Estimates, from a fitted model

# ML-estimated c-axis length [Angstrom]
hexagonal B₀.₉₂Ga₀.₀₈N (space group P6₃mc): 6.8
tetragonal Ga₂Re₅O₁₆ (space group I4/mmm): 7.8
tetragonal YbRh₁.₇₈Ni₀.₂₂Si₂ (space group I4/mmm): 9.8
tetragonal SmMnIn₅ (space group P4/mmm): 8.3
tetragonal CeAlSi₀.₁₃Ge₀.₈₇ (space group I4₁md): 15.6
tetragonal CsAl₃H₂NO₂ (space group P-42₁m): 7.7
Re0.26Fe0.74 (space group P63/mmc): 4.97
CuH2Pb2I2ClO2 (space group I41/acd): 11.6
tetragonal ZrSc₂B₂Ir₅ (space group P4/mbm): 2.94
tetragonal Eu₃Ba₅Cl₁₉ (space group I4cm): 8.5
tetragonal In₂CuAgTe₄ (space group I-42d): 13.0
tetragonal Gd₀.₈Sm₀.₂Mn₂Ge₂ (space group I4/mmm): 10.8
hexagonal Eu₄Zn₂Cu₃P₅ (space group P6₃/mmc): 12.0
tetragonal CeCoSn₅ (space group P4/mmm): 9.3